Estimated by a model fitted to DFT

When substitutional Mo on the Ga sublattice paired with S replacing an O atom in beta-Ga2O3 (space group C2/m) is calculated with estimated HSE06, the complex binding energy for total charge +5 is -1.44 eV.
When a single F interstitial and one C atom in place of a host O atom side by side in polar orthorhombic HfO2 is calculated with surrogate HSE06, the binding energy (Fermi level at the conduction band's bottom) is 0.01 eV.
We ran ML-estimated HSE06 on the N_i-Si_i complex in c-Si and found that its binding energy (positive if they attract) (Fermi level at mid-gap) is 3.37 eV.
We ran estimated HSE06 on the nearest-neighbour configuration of a single Sr atom replacing C and a single Ga atom replacing Si in 4H-SiC and found that its binding energy associated with Ga_Si(-1) + Sr_C(-1) → Ga_Si–Sr_C(-2) is -0.07 eV.